Estimates, from a fitted model

# ML-estimated heat of formation [eV/atom]; ML-estimated thermal conductivity λ [W/mK]; ML-estimated bulk modulus B [GPa]
KAs3O8, -1.58 4.06 56
Sr4Nb2O9, -3.19 2.29 98
NiO3, -0.46 14.7 82
LiPO2F2 (Pnma), -2.76 1.91 18.7
Yb2Ti3PbO10, -3.25 2.09 165
As2Pb2O7, -1.45 1.85 71
Ta2Si, -0.54 24.1 221
Ag2Pb2O3, -0.72 1.14 38.3
Cs2La3Cl11, -2.70 0.86 26.4
Ba3N2, -0.67 1.12 36.7
CuCl3, -0.59 1.68 12.7
InSI (Pnma), -0.67 1.20 19.3
NB6, -0.38 66 218
In3Co2, -0.03 18.1 112
Na2GdCl5, -2.37 1.17 25.8
CeSi4Fe2S12, -1.01 1.73 43.0